Estimates from a network trained on simulations for possibly hypothetical materials (not first-principles results):

## intermetallic Sr2LaAl (space group Imm2)
ML-r²SCAN results
plasma frequency ωp: 2.07 eV

## K2UBr6 (space group P-31m)
ML-r2SCAN+rVV10 results
bulk modulus B0: 13.3 GPa